Estimated by a model fitted to DFT

ML-predicted r2SCAN+rVV10 run on F-43m GaP(111)B on Fm-3m BaF2(111) finished: separation work = 0.5 J m⁻²
ML-predicted r2SCAN+rVV10 run on P63/mmc Zr2InN(0001) on Ccce AuSn4(001) finished: separation work = 3.1 J m⁻²
ML-predicted r2SCAN+rVV10 run on SrS2(100) on top of Ge(100) finished: separation work = 1 J m⁻²
ML-predicted r2SCAN+rVV10 run on I41md NbAs(101) on P63/mmc Nb2GaC(0001) finished: separation work = 4 J m⁻²
ML-predicted r2SCAN+rVV10 run on Bi(0001) on TiSi(001) (FeB structure) (remark: this method has passed no lab check, and failed one on pairs that react) finished: ideal work of separation (W_sep) = 1 J m⁻²
ML-predicted r2SCAN+rVV10 run on Ni(111) on a B-terminated ScB2(11−21) substrate (remark: this method has passed no lab check, and failed one on pairs that react) finished: ideal work of separation (W_sep) = 5 J m⁻²
ML-predicted r2SCAN+rVV10 run on Tc(0001) on top of KInTe2(110) (remark: this method failed a lab check: work of separation) finished: separation work = 1.9 J m⁻²
ML-predicted r2SCAN+rVV10 run on PrH2(111) on top of RbDyO2(10-14) (remark: this method failed a lab check: work of separation) finished: separation work = 1 J m⁻²
ML-predicted r2SCAN+rVV10 run on YbIn(110) on top of BP(110) (remark: this method failed a lab check: work of separation) finished: separation work = 2 J m⁻²
ML-predicted r2SCAN+rVV10 run on Ni3Sn4(100) on top of InGaN2(010) [wurtzite (10-10)] (remark: this method failed a lab check: work of separation) finished: separation work = 2.4 J m⁻²
ML-predicted r2SCAN+rVV10 run on P212121 Ag2SiO3(011) on Fm-3m NaI(110) finished: separation work = 1.1 J m⁻²
ML-predicted r2SCAN+rVV10 run on Fm-3m LaSb(100) on Pnma HfSi(210) finished: separation work = 1.4 J m⁻²
ML-predicted r2SCAN+rVV10 run on Sr2PdO3(101) on top of trigonal La2O3(0001) finished: separation work = 1.1 J m⁻²
ML-predicted r2SCAN+rVV10 run on P4132 Nb3Al2C(100) on I4/mcm Fe2B(001) finished: separation work = 4.2 J m⁻²
ML-predicted r2SCAN+rVV10 run on I-4 Cu2ZnSnSe4(100) on Ibam SiSe2(110) finished: separation work = 0.2 J m⁻²
ML-predicted r2SCAN+rVV10 run on Fm-3m HfC(100) on Pnma BaBr2(100) (remark: this method failed a lab check: work of separation) finished: separation work = 0.4 J m⁻²
ML-predicted r2SCAN+rVV10 run on Pm-3m YPt3(110) on P63/mmc MnSb(10-10) finished: separation work = 3.3 J m⁻²
ML-predicted r2SCAN+rVV10 run on Pd3Sn(100) on top of Fe3O4(100) finished: separation work = 2.2 J m⁻²
ML-predicted r2SCAN+rVV10 run on Nb4N5(001) on top of SiO2(001) (P41212) (remark: this method failed a lab check: work of separation) finished: separation work = 2.6 J m⁻²
ML-predicted r2SCAN+rVV10 run on Pm-3m FeRh(110) on C2/m CuAl(001) finished: separation work = 3.1 J m⁻²
ML-predicted r2SCAN+rVV10 run on Pm-3m ScPt3(111) on Fm-3m NdS(100) finished: separation work = 2.3 J m⁻²
ML-predicted r2SCAN+rVV10 run on Ag2F(01-11) on top of BaCu2O2(101) (remark: this method failed a lab check: work of separation) finished: separation work = 0.9 J m⁻²
ML-predicted r2SCAN+rVV10 run on TaSe3(001) on top of hexagonal Co(10-11) finished: separation work = 1.9 J m⁻²
ML-predicted r2SCAN+rVV10 run on Ni3Si(110) on top of NaHF2(01-12) (remark: this method failed a lab check: work of separation) finished: separation work = 0.8 J m⁻²
ML-predicted r2SCAN+rVV10 run on V2AlC(0001) on top of Si3Ge(110) [diamond structure (100)] (remark: this method failed a lab check: work of separation) finished: separation work = 3.9 J m⁻²
ML-predicted r2SCAN+rVV10 run on Im-3m W(111) on Fd-3m HfW2(100) finished: separation work = 5.8 J m⁻²
ML-predicted r2SCAN+rVV10 run on AlN(11-20) on top of AlPO4(10-10) finished: separation work = 1.2 J m⁻²
ML-predicted r2SCAN+rVV10 run on tetragonal BaTiO3(100) on top of CdTe(100) finished: separation work = 0.6 J m⁻²
ML-predicted r2SCAN+rVV10 run on ZrGe(001) on top of Co2FeAl(110) finished: separation work = 2.9 J m⁻²
ML-predicted r2SCAN+rVV10 run on RuO2(110) on top of ZnAl2S4(100) (remark: this method failed a lab check: work of separation) finished: separation work = 1.6 J m⁻²
ML-predicted r2SCAN+rVV10 run on Ti2GaN(0001) on top of PrCd(111) finished: separation work = 2.7 J m⁻²
ML-predicted r2SCAN+rVV10 run on Zr2Ni(110) on top of Cu(100) finished: separation work = 3.4 J m⁻²